Approximate values from a learned model (not simulated directly):

ML-r²SCAN+rVV10 run on BiScSe (bismuth scandium selenide) in Pnma finished: lattice contribution to the thermal conductivity at 300 K (directional average, single isotope per element, r2SCAN + BTE) = 2.38 W m⁻¹ K⁻¹
ML-r²SCAN+rVV10 run on In8P6Te3 in Cm finished: shear modulus = 26.2 GPa
ML-r2SCAN meta-GGA run on a-Co0.6Fe0.1B0.23P0.07 (remark: a learned potential made the glass; the modulus is about 15% above a fully relaxed glass's) finished: Young's modulus E = 189 GPa
ML-DD-RSH-CAM run on lanthanum orthoniobate in I41/a, interstitial Nb (Nb_i) (remark: further charges may be stable) finished: (0/1+) charge transition level above the VBM = 5.31 eV
ML-r2SCAN meta-GGA run on Ti2Cu2C3 (titanium copper carbide) in P2/c finished: intrinsic resistivity at 300 K = 27.5 μΩ-cm
ML-r2SCAN meta-GGA run on NbS on InGaP2(001) finished: interfacial energy per unit area (γ_int) = 0.18 J m-2
ML-r²SCAN+rVV10 run on Mg20Sb13 (magnesium antimonide) in P-1 finished: shear modulus = 15.6 GPa
ML-r2SCAN meta-GGA run on β-Ga2O3(001)–ScPt interface finished: interfacial energy per unit area (γ_int) = -2.64 J m-2
ML-r²SCAN+rVV10 run on K2NaB6As2P5 in P-1, at 300 K finished: lattice thermal conductivity κ_pure of isotopically pure material = 2.21 W m⁻¹ K⁻¹
ML-HSE06 with spin–orbit coupling run on In0.4375Al0.0625Ga0.5As–InP heterointerface, (001) orientation, at the in-plane lattice constant of AlAs0.4375Sb0.5625 (remark: this method failed a lab check) finished: CBO (InP − In0.4375Al0.0625Ga0.5As) = 0.25 eV
ML-r²SCAN+U run on AsRuO4 in Cmmm finished: hole effective mass mh* = 1.59 m₀
ML-r²SCAN with HSE06 band edges run on AlP(001)–Ti3Pt interface (remark: this method failed a lab check) finished: electron injection barrier = 0.48 eV
ML-HSE06 with spin–orbit coupling run on Zn0.25Cd0.75Se/Cd0.125Mg0.875Se on GaSb(001) (remark: this method failed a lab check) finished: VBO (Zn0.25Cd0.75Se − Cd0.125Mg0.875Se) = 0.64 eV
ML-r2SCAN meta-GGA run on Pt2ZnSi2 in C2/m, (10-1) surface finished: work function Φ = 4.63 eV
ML-r²SCAN+rVV10 run on non-crystalline As0.37Se0.18S0.45 (remark: a learned potential made the glass) finished: formation energy per atom = -0.04 eV/atom
ML-r2SCAN meta-GGA run on PbBiAuS3 (lead bismuth gold sulfide) in R3m finished: hole effective mass mh* = 0.77 m₀